Neural-network predictions for real and hypothetical materials.

At the ML-r2SCAN level, triclinic KH₄C₂PO₆ (P1, triclinic) shows a F_vib(100 K) of 159.2 meV/atom. According to ML-r2SCAN, Pt4Zn11Al (I4/mmm) has a transverse wave speed cT of 2.14 km s⁻¹.